Machine-learning estimates for real and hypothetical materials:

crystalline AlNb/a-Al2O3 interface
functional: ML-DFT-r2SCAN
remark: a learned potential made the glass; this method failed a lab check
eWF: 3.86 eV

crystalline Hf3MoN4/a-Al2O3 interface, with 7 O/nm² at the interface
functional: ML-DFT-r2SCAN
remark: a learned potential made the glass; this method failed a lab check
eWF: 5.06 eV

Ag3Pt/a-Al2O3 interface, with 4.5 O/nm² at the interface
functional: ML-DFT-r2SCAN
remark: a learned potential made the glass; this method failed a lab check
eWF: 5.95 eV

Ta3Zn/a-SiO2 interface
functional: ML-DFT-r2SCAN
remark: a learned potential made the glass; this method failed a lab check
eWF: 4.03 eV

Pt3Cu/a-HfSiO4 interface, with 2 O/nm² at the interface
functional: ML-DFT-r2SCAN
remark: a learned potential made the glass; this method failed a lab check
eWF: 5.73 eV

Ga3Pd on amorphous SiO2
functional: ML-DFT-r2SCAN
remark: a learned potential made the glass; this method failed a lab check
eWF: 4.20 eV

Ba3Sn/a-ZrO2 interface
functional: ML-DFT-r2SCAN
remark: a learned potential made the glass; this method failed a lab check
eWF: 3.50 eV

Mn3In/a-HfO2 interface
functional: ML-DFT-r2SCAN
remark: a learned potential made the glass; this method failed a lab check
eWF: 4.06 eV

Ga3Os/a-HfO2 interface
functional: ML-DFT-r2SCAN
remark: a learned potential made the glass; this method failed a lab check
eWF: 3.79 eV

Pb3Ni/a-Al2O3 interface, with 2 O/nm² at the interface
functional: ML-DFT-r2SCAN
remark: a learned potential made the glass; this method failed a lab check
eWF: 4.51 eV

Pd3Co/a-HfO2 interface
functional: ML-DFT-r2SCAN
remark: a learned potential made the glass; this method failed a lab check
eWF: 4.79 eV

crystalline V3WN4 on amorphous HfSiO4
functional: ML-DFT-r2SCAN
remark: a learned potential made the glass; this method failed a lab check
eWF: 4.21 eV

AlSb on amorphous HfO2
functional: ML-DFT-r2SCAN
remark: a learned potential made the glass; this method failed a lab check
eWF: 3.53 eV

CoTl on amorphous ZrO2
functional: ML-DFT-r2SCAN
remark: a learned potential made the glass; this method failed a lab check
eWF: 4.01 eV

Ir3Ta/a-HfSiO4 interface
functional: ML-DFT-r2SCAN
remark: a learned potential made the glass; this method failed a lab check
eWF: 4.73 eV

Ru3La on amorphous HfSiO4
functional: ML-DFT-r2SCAN
remark: a learned potential made the glass; this method failed a lab check
eWF: 3.78 eV

Mo3Cd/a-HfSiO4 interface
functional: ML-DFT-r2SCAN
remark: a learned potential made the glass; this method failed a lab check
eWF: 4.07 eV

crystalline TlTaN2/a-ZrO2 interface
functional: ML-DFT-r2SCAN
remark: a learned potential made the glass; this method failed a lab check
eWF: 4.05 eV

ZrTc on amorphous Al2O3
functional: ML-DFT-r2SCAN
remark: a learned potential made the glass; this method failed a lab check
eWF: 3.73 eV

crystalline Mo3Sc/a-ZrO2 interface, with 2 O/nm² at the interface
functional: ML-DFT-r2SCAN
remark: a learned potential made the glass; this method failed a lab check
eWF: 3.67 eV

crystalline WAlN2/a-ZrO2 interface, with 4.5 O/nm² at the interface
functional: ML-DFT-r2SCAN
remark: a learned potential made the glass; this method failed a lab check
eWF: 4.10 eV

crystalline Nb3TiC4/a-HfSiO4 interface, with 4.5 O/nm² at the interface
functional: ML-DFT-r2SCAN
remark: a learned potential made the glass; this method failed a lab check
eWF: 4.17 eV

crystalline Rh3Ti on amorphous SiO2
functional: ML-DFT-r2SCAN
remark: a learned potential made the glass; this method failed a lab check
eWF: 4.51 eV

Ru3Ti on amorphous Al2O3
functional: ML-DFT-r2SCAN
remark: a learned potential made the glass; this method failed a lab check
eWF: 4.33 eV

CaZr/a-ZrO2 interface, with 2 O/nm² at the interface
functional: ML-DFT-r2SCAN
remark: a learned potential made the glass; this method failed a lab check
eWF: 3.54 eV

IrTi/a-SiO2 interface
functional: ML-DFT-r2SCAN
remark: a learned potential made the glass; this method failed a lab check
eWF: 3.95 eV

largely disordered Sc3Zr/a-ZrO2 interface
functional: ML-DFT-r2SCAN
remark: a learned potential made the glass; this method failed a lab check
eWF: 3.49 eV

Tc3Ti/a-SiO2 interface
functional: ML-DFT-r2SCAN
remark: a learned potential made the glass; this method failed a lab check
eWF: 4.08 eV

crystalline Mo3TiN4/a-Al2O3 interface
functional: ML-DFT-r2SCAN
remark: a learned potential made the glass; this method failed a lab check
eWF: 3.62 eV

NbRu/a-Al2O3 interface, with 7 O/nm² at the interface
functional: ML-DFT-r2SCAN
remark: a learned potential made the glass; this method failed a lab check
eWF: 4.72 eV

VRu/a-Al2O3 interface
functional: ML-DFT-r2SCAN
remark: a learned potential made the glass; this method failed a lab check
eWF: 4.15 eV

crystalline Nb3Ir/a-Al2O3 interface
functional: ML-DFT-r2SCAN
remark: a learned potential made the glass; this method failed a lab check
eWF: 4.14 eV